Surrogate-model predictions

We ran surrogate r²SCAN+rVV10 on orthorhombic scandium monosilicide (001)/cubic boron arsenide (110) (remark: this method failed a lab check: work of separation) and found that its work per unit area to separate the interface into two free surfaces is 1.74 J/m2. When L10 NbIr(101)/rhombohedral antimony triiodide (0001) is calculated with surrogate r²SCAN+rVV10 (remark: this method failed a lab check: work of separation), the work per unit area to separate the interface into two free surfaces is 1.15 J/m2. We ran surrogate r²SCAN+rVV10 on orthorhombic Ir₂Si(001)/cubic gallium arsenide (100) (remark: this method failed a lab check: work of separation) and found that its work per unit area to separate the interface into two free surfaces is 2.38 J/m2. When cubic cobalt aluminide (110)/fcc palladium(110) is calculated with surrogate r²SCAN+rVV10, the work per unit area to separate the interface into two free surfaces is 4.32 J/m2. We ran surrogate r²SCAN+rVV10 on Cmcm NiB(010) on Pnnm OsSb2(010) (remark: this method failed a lab check: work of separation) and found that its work per unit area to separate the interface into two free surfaces is 1.48 J/m2. When AlB2-type ytterbium disilicide (112̄1)/rhombohedral NaHoS₂(101̄4) is calculated with surrogate r²SCAN+rVV10 (remark: this method failed a lab check: work of separation), the work per unit area to separate the interface into two free surfaces is 0.86 J/m2. We ran surrogate r²SCAN+rVV10 on R-3m SrCN2(01-12) on P63/mmc AgAlO2(10-10) and found that its work per unit area to separate the interface into two free surfaces is 0.78 J/m2. We ran surrogate r²SCAN+rVV10 on palladium(001)/orthorhombic perovskite-structured lanthanum scandate (001) (remark: this method failed a lab check: a work of adhesion's change between two substrates) and found that its reversible work per unit area to separate the interface into two free surfaces is 1.6 J/m2. We ran surrogate r²SCAN+rVV10 on Pm-3m ScF3(110) on P-4m2 AlInP2(100) [zincblende (110)] and found that its work per unit area to separate the interface into two free surfaces is 1.41 J/m2. We ran surrogate r²SCAN+rVV10 on tetragonal CdZnTe₂(100) [zincblende (110)]/MoSi2-type OsAl₂(001) and found that its work per unit area to separate the interface into two free surfaces is 0.92 J/m2. We ran surrogate r²SCAN+rVV10 on nickel(111)/monoclinic tungsten trioxide-structured tungsten trioxide (001) (remark: this method failed a lab check: a work of adhesion's change between two substrates) and found that its reversible work per unit area to separate the interface into two free surfaces is 0.95 J/m2. When cubic YbHg(110)/cubic yttrium antimonide (100) is calculated with surrogate r²SCAN+rVV10, the work per unit area to separate the interface into two free surfaces is 1.25 J/m2.